Estimates from a network trained on simulations for real and hypothetical materials (not first-principles results).

According to ML-r²SCAN+rVV10, rhombohedral Cr₃NbSe₈ (R3̄m, rhombohedral) has an electronic density of states N(E_F) with SO coupling of 0.423 per eV per atom.